Predictions of a model fitted to DFT for known or invented materials (not simulated directly)

We ran ML-r2SCAN+rVV10 with HSE06 band edges on Ag(001) on YTaO4(010) (M′-fergusonite structure) and found that its electron barrier is 1.03 eV.
We ran ML-r2SCAN+rVV10 with HSE06 band edges on the Pt₃Sn(111)–CuAlO₂(011̄2) (delafossite type) interface and found that its electron barrier is 2.01 eV.
When the Re(0001)–LaOCl(001) (matlockite type) interface is calculated with ML-r2SCAN+rVV10 with HSE06 band edges, the electron barrier is 1.70 eV.
We ran ML-r2SCAN+rVV10 with HSE06 band edges on NiAl(110) on PbWO4(101) (scheelite structure) and found that its electron barrier is 1.74 eV.
When the NiAl(110)–CuAlO₂(011̄2) (delafossite type) interface is calculated with ML-r2SCAN+rVV10 with HSE06 band edges, the electron barrier is 1.75 eV.
When the RuAl(110)–CaZrO₃(001) (orthorhombic perovskite type) interface is calculated with ML-r2SCAN+rVV10 with HSE06 band edges, the electron barrier is 1.88 eV.
When the CoAl(110)–Li₂O(111) (antifluorite type) interface is calculated with ML-r2SCAN+rVV10 with HSE06 band edges, the electron barrier is 5.33 eV.
We ran ML-r2SCAN+rVV10 with HSE06 band edges on TiN(001) on LaOCl(001) (matlockite structure) and found that its electron barrier is 0.58 eV.